Throughout this document, values are a machine-learned model's estimates of what the named functional would produce, not calculations or measurements. Some random noise has been added.

The estimated HSE06 hybrid DFT total binding energy (fully separated minus clustered, neutral charge states throughout) for the vacancy-centred NIn3V cluster in Ge is 4.3 eV.
In the estimated HSE06 hybrid DFT description of a single C interstitial bound to the dopant-decorated vacancy N3V in diamond cubic Si (Fd-3m) (remark: all defects neutral), the binding energy of the added interstitial is about 0.7 eV.
According to estimated HSE06 hybrid DFT, the overall cluster binding energy (all species neutral, positive when more stable than the fully separated parts) for a monovacancy with two C and one Te substituted in its first shell in diamond-cubic Ge (Fd-3m) equals 2.44 eV.
Here the binding energy (positive if they attract) (between neutral defects) for Nb on Ge's site next to Pd on Ge's site in zinc-blende SiGe (F-43m, an ordered alloy) is given by estimated HSE06 hybrid DFT as 1.6 eV.
The estimated HSE06 hybrid DFT data give the binding energy for neutral defects (> 0 is attractive) for the Naᵢ-Ni_{Ge} complex in zinc blende SiGe (ordered alloy) as 1.22 eV.
For a defect pair of a substitutional fluorine atom and sulfur at an interstitial site in diamond-cubic Ge (Fd-3m, no. 227), estimated HSE06 hybrid DFT gives the pair binding energy for neutral defects (> 0 is attractive) as 2.9 eV.
